Values estimated by a neural network.

According to ML-hybrid DFT (HSE06), K₃HgCl₅ in I4/mcm has an estimated least direct gap with spin-orbit coupling of 3.92 eV. According to ML-hybrid DFT (HSE06), Ba₃Y₂Sn₃F₂₄ in Imm2 has an estimated least direct gap with spin-orbit coupling of 7.44 eV. At the ML-DFT (r2SCAN) level, KSbCd₂O₄ in I4̄m2 shows an estimated least direct gap with spin-orbit coupling of 1.55 eV. According to ML-DFT (r2SCAN), AgPtCrO₄ in Imma has an estimated least direct gap with spin-orbit coupling of 1.28 eV. At the ML-hybrid DFT (HSE06) level, SrThN₂ in P6₃/mmc shows an estimated least direct gap with spin-orbit coupling of 1.87 eV. According to ML-r2SCAN+rVV10, Cs₂K₂ZnSb₂ in R3̄m has an estimated least direct gap with spin-orbit coupling of 1.24 eV. At the ML-r2SCAN+rVV10 level, C₂₄H₁₂F₈Cl₂N₆O₂ in P1̄ shows an estimated least direct gap with spin-orbit coupling of 3.06 eV. At the ML-r2SCAN+rVV10 level, C5H13ClN2O2S in P21/m shows an estimated least direct gap with spin-orbit coupling of 5.77 eV. According to ML-DFT (r2SCAN), Er5Ta2Nb3N10O5 in Cm (remark: 4f levels left out) has an estimated least direct gap with spin-orbit coupling of 1.78 eV. At the ML-r2SCAN+rVV10 level, HI₇ in P1̄ shows an estimated least direct gap with spin-orbit coupling of 1.36 eV. According to ML-DFT (r2SCAN), ScAlTeO₆ in P312 has an estimated least direct gap with spin-orbit coupling of 4.25 eV. According to ML-r2SCAN+rVV10, MgNb₂F₁₂ in C2 has an estimated least direct gap with spin-orbit coupling of 5.68 eV. According to ML-hybrid DFT (HSE06), Ba₄TeSe₂S in Imma has an estimated least direct gap with spin-orbit coupling of 2.39 eV. According to ML-hybrid DFT (HSE06), CuMgInTe3 in Cm has an estimated least direct gap with spin-orbit coupling of 1.21 eV. At the ML-DFT (r2SCAN) level, RhBiS in F222 shows an estimated least direct gap with spin-orbit coupling of 0.44 eV. According to ML-DFT (r2SCAN), Ac₂AsH₂Br in P3̄m1 has an estimated least direct gap with spin-orbit coupling of 1.90 eV. According to ML-r2SCAN+rVV10, As₉H₆IClO in P2₁/c has an estimated least direct gap with spin-orbit coupling of 1.46 eV. According to ML-hybrid DFT (HSE06), Ba₃GeTe₄ in Pmn2₁ has an estimated least direct gap with spin-orbit coupling of 2.30 eV. According to ML-DFT (r2SCAN), C13H9NO5 in P-1 has an estimated least direct gap with spin-orbit coupling of 2.27 eV. According to ML-r2SCAN+rVV10, Ba4Sb2GeSe11 in Cmc21 has an estimated least direct gap with spin-orbit coupling of 1.12 eV. At the ML-r2SCAN+rVV10 level, HgK₂SnBr₄ in C2/m shows an estimated least direct gap with spin-orbit coupling of 2.52 eV. According to ML-GW (G₀W₀@r2SCAN), Ca2P2O7 in Pmc21 has an estimated least direct gap with spin-orbit coupling of 8.70 eV. According to ML-hybrid DFT (HSE06), BaCaAs2O7 in Immm has an estimated least direct gap with spin-orbit coupling of 4.56 eV. According to ML-hybrid DFT (HSE06), Sr₂AcNbO₆ in R3 has an estimated least direct gap with spin-orbit coupling of 5.13 eV. According to ML-r2SCAN+rVV10, Ba8As5Cl in I4/m has an estimated least direct gap with spin-orbit coupling of 1.06 eV. According to ML-hybrid DFT (HSE06), Rb(NH₃)I in P2₁/m has an estimated least direct gap with spin-orbit coupling of 4.55 eV. At the ML-r2SCAN+rVV10 level, Mg₅Al₄In₆Te₁₂Se₈ in P1̄ shows an estimated least direct gap with spin-orbit coupling of 1.47 eV. At the ML-r2SCAN+rVV10 level, RbK₃HgSb₂ in P6₃/mmc shows an estimated least direct gap with spin-orbit coupling of 1.10 eV. At the ML-hybrid DFT (HSE06) level, Sn9As4S15 in R3m shows an estimated least direct gap with spin-orbit coupling of 1.35 eV. At the ML-DFT (r2SCAN) level, CsRbI₂O₄F₄ in Pca2₁ shows an estimated least direct gap with spin-orbit coupling of 4.35 eV. According to ML-r2SCAN+rVV10, K₃(SH)S in P2₁/c has an estimated least direct gap with spin-orbit coupling of 2.87 eV. At the ML-DFT (r2SCAN) level, CsMo2SbO8 in P-1 shows an estimated least direct gap with spin-orbit coupling of 2.97 eV.